Surrogate-model predictions

ML-HSE06 run on zinc-blende AlAs, Mo–vacancy complex (Mo_Al–V_As) (remark: shallow levels aren't counted) finished: trap level Et − Ev (+1/0) = 0.8 eV